Learned estimates of DFT results for known or invented materials (not simulated directly)

With ML-r²SCAN, we obtain for orthorhombic IrRu₅V₂ [Amm2, orthorhombic] a 400–700 nm absorption cross section per volume of a sphere in water in the small-particle limit of 5.81 μm²/μm³.